cobalt monoselenide in R-3m, No. 166 by ML-r2SCAN+rVV10 → widest phonon gap 10 cm-1
Cr2MnBaO6 in R3, No. 146 by ML-r2SCAN+U → widest phonon gap 21 cm-1